Predictions of a model fitted to DFT for known or invented materials.

ordered Zn0.5Cd0.5Te (Pmn21, no. 31), substitutional lithium impurity at the zinc site
functional: ML-DD-RSH-CAM
remark: further charges may be stable
ε(1−/0) − Ev: 0.03 eV

Na2O8P2Sn (P-3, no. 147), (0001) facet
functional: ML-DFT-PBEsol
valence band maximum below the vacuum level: 6.40 eV

K3OSb (P1, no. 1), migration of the potassium vacancy, ion charge: 3, path: the easiest
functional: ML-r2SCAN on a learned potential's paths
Em: 0.16 eV

Ca2O5SbV (Cmc21, no. 36)
functional: ML-r2SCAN+U
effective hole mass: 3.7 m0

Ir2MgMn (P4/mmm, no. 123), (110) facet
functional: ML-DFT-r2SCAN
vacuum work function: 4.54 eV

Au2O11Te4 (C2/c, no. 15), lithium in an interstitial position
functional: ML-DD-RSH-CAM
remark: further charges may be stable
ε(0/1+) − Ev: 2.76 eV

Ca3PdPt2Sr (Pnna, no. 52)
functional: ML-DFT-r2SCAN
E_f: -0.80 eV per atom

amorphous Si68Se32
functional: an ML model of a learned potential
mass per unit volume: 3.38 g/cm3

FeMnO6Sr2 (R-3, no. 148)
functional: ML-r2SCAN+U
remark: without LO-TO splitting
highest-frequency Γ mode without LO–TO splitting: 676 cm⁻¹

C3OTi4 (Cmmm, no. 65)
functional: ML-DFT-r2SCAN
estimated E_gap: 0.00 eV

LuMgO6SnY (P-31m, no. 162)
functional: ML-r2SCAN+U, with HSE06's ε∞
ε(0): 16.6

Na2O13Te4 (P-1, no. 2)
functional: ML-HSEsol
estimated E_gap: 2.94 eV

Ga5Tm2Zn3 (C2/c, no. 15)
functional: ML-DFT-r2SCAN
modulus of rigidity: 46.2 GPa

Al2As4GeZn (I-42m, no. 121)
functional: ML-DFT-HSE06
E_f: -0.43 eV per atom

melt-quenched amorphous Si0.66Y0.19Ca0.15O1.09N0.44
functional: ML-DFT-r2SCAN
remark: a learned potential made the glass
εs: 9.6

melt-quenched amorphous P54Ge25Ag21
functional: ML-DFT-r2SCAN
remark: a learned potential made the glass
εs: 21.1

Ag2LuScSr2Te6 (Pcca, no. 54)
functional: ML-DFT-r2SCAN
remark: without LO-TO splitting
highest-frequency Γ mode without LO–TO splitting: 197 cm⁻¹

In3S4Ta (P-43m, no. 215)
functional: ML-r2SCAN+rVV10
E_f: -0.64 eV per atom

C-type holmium sesquioxide, interstitial holmium diffusion, ion charge: 3, path: the easiest
functional: ML-r2SCAN on a learned potential's paths
Em: 1.63 eV

GaSnSbO6 (Cmmm)
functional: ML-DFT-r2SCAN
lattice contribution to the thermal conductivity at 300 K (directional average, single isotope per element, r2SCAN + BTE): 26.8 W/mK

ZnH7C5I3N (P-1, no. 2), (100) facet
functional: ML-r2SCAN+rVV10
valence band maximum below the vacuum level: 6.00 eV

Cl4MnSe2U (P-1, no. 2)
functional: ML-DFT-HSE06
estimated E_gap: 1.36 eV

B6CaPd2 (Immm, no. 71), (121) facet
functional: ML-RPBE
OH adsorption energy (RPBE): -1.10 eV

B2Ge8H4S6 (P-1, no. 2)
functional: ML-r2SCAN+rVV10
E_f: -0.20 eV per atom